Mg3SiPN5 (#33), N vacancy; ML-HSE06 (remark: further charges may be stable); (+1/0) defect level above the top of the valence band: 3.21 eV
Ag3In on Ga2AsSb(110); ML-r2SCAN; interfacial energy γ: 0.55 J/m2
Os(0001) on Y2O3(110) (bixbyite structure); ML-r2SCAN+rVV10 with HSE06 band edges; n-type Schottky barrier height: 2.54 eV
AgCdAlTe3 (#8), Cu in an interstitial position, in the growth that favours it most; ML-r2SCAN+rVV10 with HSE06 band edges (remark: further charges may be stable); formation energy with the Fermi level at midgap: 1.22 eV
Sr(ClO4)2 (#14), (001)-oriented surface; ML-r2SCAN; surface energy γ: 0.18 J/m2
In0.25Al0.125Ga0.625As/InxGa1−xP (x = 0.4375) heterostructure grown on InP(001); ML-HSE06 + SOC (remark: this method failed a lab check); conduction-band edge of the second layer above that of the first layer: 0.31 eV
Al0.4375Ga0.5625As0.4375P0.5625/AlxGa1−xAs (x = 0.0625) heterostructure grown on GaAs(110); ML-HSE06 + SOC (remark: this method failed a lab check); valence-band edge of the first layer above that of the second layer: -0.40 eV
CoAl(110) on SiO2(110) (rutile structure); ML-r2SCAN+rVV10 with HSE06 band edges; n-type Schottky barrier height: 3.62 eV